Predictions of a model fitted to DFT for known or invented materials.

the interface between a-Ge0.9Sr0.1O1.9 and GaN was studied in ML-r²SCAN with hybrid band edges (remark: a learned potential made the glass; this method failed a lab check), where its conduction band offset (Ge0.9Sr0.1O1.9 relative to GaN) equals 1.00 eV.
Within ML-r²SCAN with hybrid band edges, the interface between a-Ge0.5Nb0.5O1.37N0.59 and 4H-SiC (remark: a learned potential made the glass; this method failed a lab check) is found to have a conduction band offset (Ge0.5Nb0.5O1.37N0.59 relative to 4H-SiC) of -0.25 eV.
the interface between a-Pr2O3 and WSe2 monolayer was studied in ML-r²SCAN with hybrid band edges (remark: a learned potential made the glass; this method failed a lab check; 4f levels left out), where its conduction band offset (Pr2O3 relative to WSe2) equals 2.82 eV.
the interface between a-Zn0.8Hf0.2O1.2 and WS2 monolayer was studied in ML-r²SCAN with hybrid band edges (remark: a learned potential made the glass; this method failed a lab check), where its conduction band offset (Zn0.8Hf0.2O1.2 relative to WS2) equals 0.70 eV.
the interface between a-Al0.8Nb0.2O1.7 and Ge was studied in ML-r²SCAN with hybrid band edges (remark: a learned potential made the glass; this method failed a lab check), where its conduction band offset (Al0.8Nb0.2O1.7 relative to Ge) equals 2.09 eV.
the interface between a-Be0.9Sr0.1O and 4H-SiC was studied in ML-r²SCAN with hybrid band edges (remark: a learned potential made the glass; this method failed a lab check), where its conduction band offset (Be0.9Sr0.1O1 relative to 4H-SiC) equals 1.60 eV.
Within ML-r²SCAN with hybrid band edges, amorphous Si0.6Hf0.4O2 on monolayer MoS2 (remark: a learned potential made the glass; this method failed a lab check) is found to have a conduction band offset (Si0.6Hf0.4O2 relative to MoS2) of 2.66 eV.
the interface between a-Si0.9Sc0.1Se1.95 and Si was studied in ML-r²SCAN with hybrid band edges (remark: a learned potential made the glass; this method failed a lab check), where its conduction band offset (Si0.9Sc0.1Se1.95 relative to Si) equals 1.54 eV.
the interface between a-Zn0.9Hf0.1O0.67N0.29 and Ga2AsSb was studied in ML-r²SCAN with hybrid band edges (remark: a learned potential made the glass; this method failed a lab check), where its conduction band offset (Zn0.9Hf0.1O0.67N0.29 relative to Ga2AsSb) equals 0.16 eV.
the interface between a-Al0.8P0.2O1.7 and WSe2 monolayer was studied in ML-r²SCAN with hybrid band edges (remark: a learned potential made the glass; this method failed a lab check), where its conduction band offset (Al0.8P0.2O1.7 relative to WSe2) equals 1.59 eV.
the interface between a-Zr0.8Hg0.2O1.8 and Si was studied in ML-r²SCAN with hybrid band edges (remark: a learned potential made the glass; this method failed a lab check), where its conduction band offset (Zr0.8Hg0.2O1.8 relative to Si) equals 0.69 eV.
amorphous Ca2Nb2O7 on 4H-SiC was studied in ML-r²SCAN with hybrid band edges (remark: a learned potential made the glass; this method failed a lab check), where its conduction band offset (Ca2Nb2O7 relative to 4H-SiC) equals -0.25 eV.
Within ML-r²SCAN with hybrid band edges, the interface between a-Al0.5Zn0.5O0.76N0.33 and 4H-SiC (remark: a learned potential made the glass; this method failed a lab check) is found to have a conduction band offset (Al0.5Zn0.5O0.76N0.33 relative to 4H-SiC) of -0.66 eV.
Within ML-r²SCAN with hybrid band edges, the interface between a-Ti0.5Y0.5O1.27N0.32 and GaN (remark: a learned potential made the glass; this method failed a lab check) is found to have a conduction band offset (Ti0.5Y0.5O1.27N0.32 relative to GaN) of 0.79 eV.
amorphous Tb2Zr2O7 on 4H-SiC was studied in ML-r²SCAN with hybrid band edges (remark: a learned potential made the glass; this method failed a lab check; 4f levels left out), where its conduction band offset (Tb2Zr2O7 relative to 4H-SiC) equals 0.22 eV.
Within ML-r²SCAN with hybrid band edges, the interface between a-Sc0.6Mg0.4O0.95N0.24 and 4H-SiC (remark: a learned potential made the glass; this method failed a lab check) is found to have a conduction band offset (Sc0.6Mg0.4O0.95N0.24 relative to 4H-SiC) of 0.22 eV.
Within ML-r²SCAN with hybrid band edges, the interface between a-AlLuO3 and InGaAs2 (remark: a learned potential made the glass; this method failed a lab check) is found to have a conduction band offset (AlLuO3 relative to InGaAs2) of 2.93 eV.
Within ML-r²SCAN with hybrid band edges, the interface between a-Ga0.7Ti0.3O1.2N0.3 and GaN (remark: a learned potential made the glass; this method failed a lab check) is found to have a conduction band offset (Ga0.7Ti0.3O1.2N0.3 relative to GaN) of 0.85 eV.
Within ML-r²SCAN with hybrid band edges, the interface between a-ErO1.09N0.27 and MoSe2 monolayer (remark: a learned potential made the glass; this method failed a lab check; 4f levels left out) is found to have a conduction band offset (Er1O1.09N0.27 relative to MoSe2) of 2.53 eV.
the interface between a-Ta0.7Si0.3O2.35 and Ga2AsP was studied in ML-r²SCAN with hybrid band edges (remark: a learned potential made the glass; this method failed a lab check), where its conduction band offset (Ta0.7Si0.3O2.35 relative to Ga2AsP) equals 0.93 eV.
Within ML-r²SCAN with hybrid band edges, amorphous Al0.7Sn0.3O1.65 on 4H-SiC (remark: a learned potential made the glass; this method failed a lab check) is found to have a conduction band offset (Al0.7Sn0.3O1.65 relative to 4H-SiC) of -0.69 eV.
Within ML-r²SCAN with hybrid band edges, the interface between a-Sr0.8B0.2O1.1 and 4H-SiC (remark: a learned potential made the glass; this method failed a lab check) is found to have a conduction band offset (Sr0.8B0.2O1.1 relative to 4H-SiC) of -0.34 eV.
amorphous Al0.7Ta0.3O1.54N0.17 on InGaAs2 was studied in ML-r²SCAN with hybrid band edges (remark: a learned potential made the glass; this method failed a lab check), where its conduction band offset (Al0.7Ta0.3O1.54N0.17 relative to InGaAs2) equals 2.56 eV.
the interface between a-Zr0.6La0.4O1.1N0.47 and GaN was studied in ML-r²SCAN with hybrid band edges (remark: a learned potential made the glass; this method failed a lab check), where its conduction band offset (Zr0.6La0.4O1.1N0.47 relative to GaN) equals 1.02 eV.
Within ML-r²SCAN with hybrid band edges, the interface between a-LuScO3 and Ge (remark: a learned potential made the glass; this method failed a lab check) is found to have a conduction band offset (LuScO3 relative to Ge) of 2.82 eV.
Within ML-r²SCAN with hybrid band edges, amorphous Nd0.6Sr0.4O1.3 on Ge (remark: a learned potential made the glass; this method failed a lab check; 4f levels left out) is found to have a conduction band offset (Nd0.6Sr0.4O1.3 relative to Ge) of 2.21 eV.
Within ML-r²SCAN with hybrid band edges, amorphous Ba0.7B0.3O1.15 on 4H-SiC (remark: a learned potential made the glass; this method failed a lab check) is found to have a conduction band offset (Ba0.7B0.3O1.15 relative to 4H-SiC) of 0.02 eV.
amorphous Ti0.9Si0.1O2 on Ge was studied in ML-r²SCAN with hybrid band edges (remark: a learned potential made the glass; this method failed a lab check), where its conduction band offset (Ti0.9Si0.1O2 relative to Ge) equals 1.24 eV.
the interface between a-In0.6Si0.4O1.7 and 4H-SiC was studied in ML-r²SCAN with hybrid band edges (remark: a learned potential made the glass; this method failed a lab check), where its conduction band offset (In0.6Si0.4O1.7 relative to 4H-SiC) equals -1.14 eV.
Within ML-r²SCAN with hybrid band edges, the interface between a-Al0.8Sm0.2O1.5 and Si (remark: a learned potential made the glass; this method failed a lab check; 4f levels left out) is found to have a conduction band offset (Al0.8Sm0.2O1.5 relative to Si) of 1.67 eV.
Within ML-r²SCAN with hybrid band edges, the interface between a-Si2Y2O7 and WSe2 monolayer (remark: a learned potential made the glass; this method failed a lab check) is found to have a conduction band offset (Si2Y2O7 relative to WSe2) of 2.16 eV.
amorphous Ge0.5Si0.5O1.22N0.52 on GaN was studied in ML-r²SCAN with hybrid band edges (remark: a learned potential made the glass; this method failed a lab check), where its conduction band offset (Ge0.5Si0.5O1.22N0.52 relative to GaN) equals 1.84 eV.